According to ML-r2SCAN+rVV10, a-Al<sub>0.58</sub>Si<sub>0.31</sub>Te<sub>0.11</sub>O<sub>1.71</sub> (remark: a learned potential made the glass) has a modulus of elasticity of 97 GPa. According to ML-r2SCAN+rVV10, a-Zr<sub>0.47</sub>Ti<sub>0.32</sub>Hf<sub>0.21</sub>O<sub>x</sub> (remark: a learned potential made the glass) has a modulus of elasticity of 136 GPa. According to ML-DFT (r2SCAN), La<sub>0.52</sub>Co<sub>0.22</sub>Fe<sub>0.16</sub>Ta<sub>0.1</sub> amorphous alloy (remark: a learned potential made the glass; the modulus is about 15% above a fully relaxed glass's) has a modulus of elasticity of 35.7 GPa. According to ML-DFT (r2SCAN), amorphous Co49B36Ni15 (remark: a learned potential made the glass; the modulus is about 15% above a fully relaxed glass's) has a modulus of elasticity of 200 GPa. According to ML-r2SCAN+rVV10, amorphous In60Al34Ga4Zn2 oxide (remark: a learned potential made the glass) has a modulus of elasticity of 117 GPa. At the ML-r2SCAN+rVV10 level, a-Te<sub>0.5</sub>Sb<sub>0.24</sub>Ge<sub>0.16</sub>Ga<sub>0.1</sub> (remark: a learned potential made the glass) shows a modulus of elasticity of 25.7 GPa. According to ML-r2SCAN+rVV10, a-Ti<sub>0.44</sub>Sn<sub>0.36</sub>In<sub>0.2</sub>O<sub>1.9</sub> (remark: a learned potential made the glass) has a modulus of elasticity of 121 GPa. At the ML-r2SCAN+rVV10 level, amorphous Ge48Al43Si9 oxide (remark: a learned potential made the glass) shows a modulus of elasticity of 87 GPa. At the ML-r2SCAN+rVV10 level, amorphous Mo52La41P7 oxide (remark: a learned potential made the glass) shows a modulus of elasticity of 54 GPa. At the ML-r2SCAN+rVV10 level, amorphous Sb45As9Se46 (remark: a learned potential made the glass) shows a modulus of elasticity of 21.7 GPa. According to ML-r2SCAN+rVV10, amorphous silicon aluminum boron oxynitride (Al/(Si+Al+B) = 0.33, B/(Si+Al+B) = 0.11, N/(N+O) = 0.19) (remark: a learned potential made the glass) has a modulus of elasticity of 107 GPa. At the ML-r2SCAN+rVV10 level, a-Ga<sub>0.54</sub>Ti<sub>0.19</sub>Si<sub>0.15</sub>Ba<sub>0.12</sub>O<sub>1.61</sub> (remark: a learned potential made the glass) shows a modulus of elasticity of 82 GPa. At the ML-r2SCAN+rVV10 level, amorphous silicon boron magnesium oxynitride (B/(Si+B+Mg) = 0.43, Mg/(Si+B+Mg) = 0.11, N/(N+O) = 0.17) (remark: a learned potential made the glass) shows a modulus of elasticity of 67 GPa. At the ML-r2SCAN+rVV10 level, amorphous Ba63Rh37 oxide (remark: a learned potential made the glass) shows a modulus of elasticity of 42.3 GPa. According to ML-r2SCAN+rVV10, amorphous Sn49Ga27In18Si6 oxide (remark: a learned potential made the glass) has a modulus of elasticity of 121 GPa. At the ML-r2SCAN+rVV10 level, a-Ti<sub>0.63</sub>H<sub>0.28</sub>Co<sub>0.09</sub> (ρ = 1.956 g/cm³) (remark: a learned potential made the glass) shows a modulus of elasticity of 104 GPa. According to ML-r2SCAN+rVV10, a-Ca<sub>0.47</sub>Al<sub>0.41</sub>Si<sub>0.12</sub>O<sub>1.33</sub> (remark: a learned potential made the glass) has a modulus of elasticity of 86 GPa. At the ML-r2SCAN+rVV10 level, amorphous Al73Mg18B9 oxynitride with 20% N (remark: a learned potential made the glass) shows a modulus of elasticity of 152 GPa. According to ML-r2SCAN+rVV10, a-Ta<sub>0.84</sub>Bi<sub>0.16</sub>O<sub>2.34</sub> (remark: a learned potential made the glass) has a modulus of elasticity of 84 GPa. According to ML-r2SCAN+rVV10, a-C<sub>0.78</sub>Zn<sub>0.12</sub>H<sub>0.1</sub> (ρ = 2.495 g/cm³) (remark: a learned potential made the glass) has a modulus of elasticity of 296 GPa. At the ML-r2SCAN+rVV10 level, a-Ta<sub>0.71</sub>Hf<sub>0.2</sub>Ti<sub>0.09</sub>O<sub>2.35</sub> (remark: a learned potential made the glass) shows a modulus of elasticity of 101 GPa. According to ML-r2SCAN+rVV10, a-Si<sub>0.93</sub>Ge<sub>0.07</sub>O<sub>x</sub> (remark: a learned potential made the glass) has a modulus of elasticity of 66 GPa. At the ML-r2SCAN+rVV10 level, amorphous N88Sr12 oxide (remark: a learned potential made the glass) shows a modulus of elasticity of 36.4 GPa. At the ML-r2SCAN+rVV10 level, amorphous Al79La21 oxynitride with 27% N (remark: a learned potential made the glass) shows a modulus of elasticity of 135 GPa.